ML estimates for real and hypothetical materials (not simulated directly)

ML-r²SCAN+rVV10 predicts that the trigonal La₂O₃ (0001)/tetragonal CuInS₂ (110) interface (remark: this method failed a lab check) has a work of separation of 0.94 J m⁻².
an ML model of a dielectric-dependent hybrid with spin–orbit coupling gives the junction between β-Al₁.₂₅In₀.₅Ga₀.₂₅O₃ and β-In₀.₂₅Al₀.₇₅GaO₃, coherently strained to (001)-oriented β-Al₁.₂₅In₀.₅Ga₀.₂₅O₃ (remark: this method failed a lab check) a CBO (β-Al₀.₇₅In₀.₂₅GaO₃ − β-Al₁.₂₅In₀.₅Ga₀.₂₅O₃) of 0.00 eV.
an ML model of the study of a defect (r²SCAN, against HSE06's band edges, with one trapped carrier's self-interaction removed) gives a Li dopant on a Sr site in rhombohedral SrZnO₂ (R3̄m) (remark: further charges may be stable) a mid-gap defect formation energy in the most favourable chemical-potential limit of 1.29 eV.
ML-r²SCAN+U gives tetragonal Mn₃(PO₄)₂ (I4̄) a formation energy of -2.43 eV per atom.
ML-r²SCAN gives orthorhombic MgRu₂Pt₂ (Pmmn) a bare plasma frequency ω_pl of 4.21 eV.
ML-HSE06 predicts that an Al dopant on a Si site in orthorhombic Os₂Si₃ (Pbcn) (remark: further charges may be stable) has a (0/1−) defect level above the top of the valence band of 0.00 eV.
ML-r²SCAN+rVV10 gives the tetragonal TlAlF₄ (001)/trigonal SrMg₂As₂ (0001) interface (remark: this method failed a lab check) a work of separation of 0.37 J m⁻².
an ML model of the study of adsorption in HSE06+D4 (starting from r²SCAN+rVV10's structures) predicts that tetragonal AgCr₂PTe₄(001) surface (I4̄2m) has a carbon adsorption energy E_ads at the HSE06-D4 level of 3.99 eV.
ML-r²SCAN, from the Fermi surface predicts that tetragonal Li₄Sb₃Ir₆O₉ (P4/mmm) has an average Drude plasma frequency of 3.61 eV.
ML-HSE06 with spin–orbit coupling gives the junction between In₀.₄₃₇₅Ga₀.₅₆₂₅As₀.₈₇₅P₀.₁₂₅ and In₀.₁₈₇₅Al₀.₇₅Ga₀.₀₆₂₅As₀.₅₆₂₅P₀.₄₃₇₅, coherently strained to (001)-oriented GaAs (remark: this method failed a lab check) a CBO (In₀.₁₈₇₅Al₀.₇₅Ga₀.₀₆₂₅As₀.₅₆₂₅P₀.₄₃₇₅ − In₀.₄₃₇₅Ga₀.₅₆₂₅As₀.₈₇₅P₀.₁₂₅) of 0.39 eV.
ML-r²SCAN gives TiZnCdCu (P4/nmm) a predicted band gap of 0.00 eV.
ML-r²SCAN gives monoclinic Ba₄Ga(CN₂)N₃(113̄) surface (P2₁/c) (from the bulk band edges) an ionization potential of 2.25 eV.
ML-r²SCAN+rVV10 gives Ta₂O₅-ZrO₂-GeO₂ glass (molar ratio 32.5:41.1:26.5) (remark: a learned potential made the glass) an energy of formation of -2.96 eV per atom.
ML-r²SCAN predicts that orthorhombic Sc₂AlTe(010) surface (Pbcm) has a surface energy per unit area of 0.53 J m⁻².
ML-r²SCAN+rVV10 with HSE06 band edges gives hexagonal Ti₂GaN (0001)/tetragonal Tb₂O₂Te (103) (remark: this method failed a lab check; 4f levels left out) an electron injection barrier of 0.05 eV.
an ML model of a learned potential predicts that SiO₂-SrO-La₂O₃ glass (molar ratio 65.9:24.2:9.9) has a specific mass of 3.62 g cm⁻³.